Surrogate-model predictions

According to estimated HSE06, the nitrogen-palladium pair (Nᵢ–Pd_C) in 4H-silicon carbide (space group #186) has a binding energy (energy cost of separating the pair) for (Pd_C–Nᵢ) (q = +1) from Pd_C (q = +1) + Nᵢ (q = 0) of 1.64 eV.
According to ML-predicted HSE06, the oxygen-manganese pair (Oᵢ–Mnᵢ) in monoclinic hafnium oxide (space group #14) has a binding energy (energy cost of separating the pair) for (Mnᵢ–Oᵢ) (q = +3) from Mnᵢ (q = +3) + Oᵢ (q = 0) of 0.99 eV.